Output of a DFT surrogate for materials that may not exist (not first-principles results).

## Ca7NiO8 [P4/mmm]
ML-HSE06 results
estimated energy band gap: 4.52 eV

## HfSi (210) (FeB structure) covered by CuPd (110)
ML-r2SCAN+rVV10 results
remark: this method failed a lab check
interface separation energy: 3.65 J/m^2